Estimates, from a fitted model

Columns: ML-estimated ionization energy [eV]; ML-estimated band gap [eV]; ML-estimated dielectric constant; ML-estimated average volume per atom [Å³]; ML-estimated thermal conductivity [W/(m K)]
CrSiTe2.7S0.3 = 5.01 0.46 15.2 26.1 1.04
CuPO2 = 6.25 3.39 8.3 12.78 2.23
GeS0.5Se1.5 = 6.36 2.30 8.1 27.2 2.27
Rb2PtC4O4 = 5.23 2.81 5.5 18.84 2.17
Na2Er2Sn3Se7 = 4.95 1.21 29.0 26.3 0.75
Mg0.1Cd0.9Se = 6.67 1.97 9.4 27.7 3.10
BaV5S8 = 5.35 0.22 18.7 18.00 1.67
NiCNO = 6.89 2.71 7.0 11.09 8.0
Zn0.79Sn1.21N2 = 5.79 1.41 14.3 13.58 19.8
H5PdCCl3N2 = 6.68 2.77 4.56 14.05 1.42
Al0.03Ga0.97As = 5.47 1.46 12.8 22.7 18.9
Li3Cu3Bi = 4.39 0.74 17.2 15.41 19.3
ErGa2P3 = 5.18 1.36 16.4 20.9 4.48
SnH6CBrF3 = 7.20 4.26 6.4 12.97 0.80
Li0.8SnCu1.2S3 = 5.67 1.44 11.5 20.1 2.00
La2.72Ca0.28Te4 = 4.75 0.99 21.7 32.4 0.79
H18C6BrAs2N = 7.05 4.55 4.27 10.71 2.00
ZnS0.6I1.4 = 6.63 3.09 7.4 31.6 1.04
Mg0.9Sn1.1N2 [#186] = 5.71 2.26 12.2 12.98 22.9
Cu0.52Pd0.48Br2 = 6.99 1.42 7.0 26.6 1.63
ZnO2C2BrN3 = 7.93 4.14 4.48 16.83 1.92
Te0.9S0.1 = 5.32 0.54 36.7 32.4 1.25
KBaP = 2.47 1.31 15.5 33.9 1.22
SO = 7.52 3.51 4.35 19.49 4.33
Sn0.7Si0.3 = 4.91 0.47 18.1 29.1 7.0
ZrS0.3Se1.7 = 6.32 1.15 39.6 24.7 4.39
MgSnAs2 = 5.50 1.11 12.1 27.1 5.6
AlS = 6.61 2.64 8.7 20.9 11.6
Ge3Br2O2 [#62] = 6.32 2.84 12.7 23.3 1.67
BaTeAuF = 4.55 1.85 13.6 24.5 1.16
EuHF = 3.57 2.21 9.7 14.72 3.00
PtBr2 = 6.46 1.87 6.1 27.1 3.78